Predictions of a model fitted to DFT for possibly hypothetical materials (not simulated directly).

SbZn$_2$Cu (I4/mmm) by ML-r2SCAN → shear modulus G 15.3 GPa
NiMoO$_4$ (P2/c), Ni diffusion via vacancies, ion charge: 2, path: the easiest by ML-HSE06 on a learned potential's paths → barrier height for migration 1.78 eV